Mg4SrBaN4 (P4/nbm) by ML-DFT (r2SCAN) → estimated direct band gap 1.9 eV
CsAsMnI6 (P312) by ML-r²SCAN+U+rVV10 → estimated direct band gap 2.6 eV
Ga2CaSe4 (R-3m) by ML-hybrid DFT (HSE06) → estimated direct band gap 1.0 eV
NaTlTiO3 (Cmcm) by ML-DFT (r2SCAN) → estimated direct band gap 3.2 eV
ZnScPO8U (I-4m2) by ML-hybrid DFT (HSE06) → estimated direct band gap 4.0 eV
CuZn2F6 (Imma) by ML-HSE06+D3 → estimated direct band gap 4.9 eV
AgCd2GaSe4 (I-42m) by ML-hybrid DFT (HSE06) → estimated direct band gap 1.5 eV
CuMgGaTe3 (C2221) by ML-r²SCAN+rVV10 → estimated direct band gap 1.1 eV
NpSr2Rb3Se6 (P21) by ML-hybrid DFT (HSE06) → estimated direct band gap 1.3 eV
Na2ZrO3 (Fddd) by ML-r²SCANh → estimated direct band gap 5.9 eV
Sn2CdRb2Se4 (Iba2) by ML-hybrid DFT (HSE06) → estimated direct band gap 1.6 eV
Mn3Rb2KO12 (P-4) by ML-GW (G0W0@r²SCAN) → estimated direct band gap 3.9 eV